Estimated by a model fitted to DFT

* cubic Y2O3, complex of Al substituting for Y and a Li_Y substitution: ML-predicted HSE06 binding energy (positive if they attract) (Al_Y(0) + Li_Y(-2) → Al_Y–Li_Y(-2)) 0.34 eV
* Pt, Zn_Pt-V_Pt pair, fcc: estimated r2SCAN diffusion barrier 1.32 eV
* germanium, Fe interstitial and Mg at a site normally held by Ge on neighbouring sites: surrogate HSE06 binding energy for all-neutral constituents 1.55 eV
* α-quartz SiO2, complex of a single Zn atom replacing Si and Al on the Si sublattice at nearest-neighbour separation: surrogate HSE06 (remark: shallow levels aren't counted) transition level above valence band (+1/0) 0.5 eV
* rock-salt MgO, Cu on Mg's site next to Sn on Mg's site: surrogate HSE06 (remark: shallow levels aren't counted) CBM-referenced depth of ε(+1/-1) 1.64 eV
* cubic GaSb, substitutional N on the Sb site in the first coordination shell of the Hf_Ga substitutional defect: ML-HSE06 (remark: shallow levels aren't counted) 0/-1 charge-state transition energy above the VBM 0.66 eV
* Ga2O3, Re on interstitial sites in charge state +3, β-phase: ML-r2SCAN migration barrier 1.44 eV
* bixbyite In2O3, complex of Ta substituting for In and one Ba atom in place of a host In atom at nearest-neighbour separation: estimated HSE06 binding energy (Fermi level at the conduction band's bottom) 0.97 eV
* molybdenite (MoS2) (P63/mmc), Hf on Mo's site next to a vacancy of Mo: ML-HSE06 binding energy (positive if they attract) (between neutral defects) 1.09 eV
* wurtzite AlN, substitutional S on the N site in the first coordination shell of C at an interstitial site: ML-HSE06 binding energy associated with S_N(+1) + C_i(+4) → S_N–C_i(+5) -2.18 eV
* 4H-SiC, Zn_Si with a neighbouring V_Si, q = +2: ML-r2SCAN diffusion barrier 4.26 eV
* HfO2, mobile interstitial Mn in charge state 0, monoclinic: surrogate HSE06 migration enthalpy 2.72 eV
* rutile (TiO2), substitutional Cl on the O sublattice paired with Zn substituting for Ti: surrogate HSE06 reaction energy gain for Cl_O(+1) + Zn_Ti(0) → Cl_O–Zn_Ti(+1) 0.72 eV
* C (Fd-3m), nearest-neighbor pair of Mg on the C site and Fe replacing a C atom: surrogate HSE06 (remark: shallow levels aren't counted) (0/-1) level measured from the valence band maximum 3.56 eV
* monoclinic ZrO2 (P21/c), single Al atom replacing Zr in the first coordination shell of a single Ba atom replacing Zr: ML-HSE06 binding energy (Fermi level at the host's own trapped hole's level) 0.84 eV
* Cu2O (Pn-3m), In_int, q = +1, cuprite: ML-estimated r2SCAN hopping barrier for long-range diffusion 0.42 eV
* ZnSe, mobile interstitial C with charge -1, zinc-blende: estimated r2SCAN activation energy for migration 0.87 eV
* zinc-blende InP (F-43m), nearest-neighbor pair of a Ni_In substitution and a Cu atom occupying an In site: surrogate HSE06 (remark: shallow levels aren't counted) transition level below conduction band (+1/0) 1.34 eV
* α-Al2O3, Ag on Al's site next to K on Al's site: ML-predicted HSE06 binding energy (positive if they attract) (Ag_Al(-2) + K_Al(-2) → Ag_Al–K_Al(-4)) -1.12 eV
* InGaAs2, mobile interstitial B, q = +3, ordered zinc-blende: ML-estimated r2SCAN hopping barrier for long-range diffusion 1.15 eV
* fluorite CaF2, +6 state of F-site Si with an adjacent F vacancy: ML-estimated r2SCAN kinetic barrier to long-range diffusion 2.76 eV
* α-GaN, nearest-neighbour pair of Zn on the Ga sublattice and the Ba-on-Ga substitution: ML-predicted HSE06 (remark: shallow levels aren't counted) -1/-2 thermodynamic level below the CBM 1.43 eV
* LiTaO3 (R3c), Mn(i) carrying total charge +1, rhombohedral: ML-r2SCAN migration energy 1.17 eV
* SiGe, ordered as zinc blende (the real alloy is random), Pt on Si's site next to a vacancy of Ge: ML-predicted HSE06 (remark: shallow levels aren't counted) transition level above valence band (0/-1) 0.42 eV
* CdTe, Mo atom at an interstitial site carrying total charge +3, zinc-blende: ML-predicted r2SCAN hopping barrier for long-range diffusion 1.16 eV
* β-Si3N4, O_N-Mn_i pair: surrogate HSE06 (remark: shallow levels aren't counted) transition level above valence band (-2/-3) 5.49 eV
* silicon, 0 state of interstitial Zr: ML-estimated r2SCAN hopping barrier for long-range diffusion 2.28 eV
* rutile GeO2, Fe_Ge substitution paired with silicon replacing an oxygen atom: surrogate HSE06 (remark: shallow levels aren't counted) ε(+5/+3) − E_V 1.14 eV
* 2H-WS2 (P63/mmc), Ca_W-In_W complex: surrogate HSE06 (remark: shallow levels aren't counted) -2/-3 ionization level above the VBM 1.47 eV
* hexagonal La2O3 (P-3m1), beryllium atom at an interstitial site beside a fluorine atom occupying an oxygen site: surrogate HSE06 binding energy (attraction positive) for F_O(+1) + Be_i(+2) → F_O–Be_i(+3) -0.27 eV
* wurtzite BeO (P63mc), Ga on Be's site next to interstitial Cu: ML-estimated HSE06 E_B (neutral) 2.99 eV
* zinc-blende gallium arsenide (F-43m, No. 216), complex of an arsenic vacancy and a vanadium interstitial: ML-estimated hybrid DFT (HSE06) (remark: shallow levels aren't counted) transition level below conduction band (+1/0) 0.75 eV